Calculated results with some random noise added

At the approximate HSE06 level, F on C's site next to interstitial O in 4H-SiC (P63mc) shows a (0/+) CTL above the VBM of 2.94 eV. At the approximate HSE06 level, a defect pair of O-site C and Al-site Ga in corundum (Al<sub>2</sub>O<sub>3</sub>) shows a (2-/-) CTL above the VBM of 5.43 eV. According to approximate HSE06, a defect pair of Hf-site Ti and Hf-site Zr in monoclinic HfO<sub>2</sub> has a (-/0) CTL above the VBM of 3.5 eV.